Machine-learning estimates, not calculations

Task: estimate the surrogate r2SCAN result for mobile interstitial Ti in the +4 charge state in ZnS (zinc-blende).
Answer: migration barrier 1.82 eV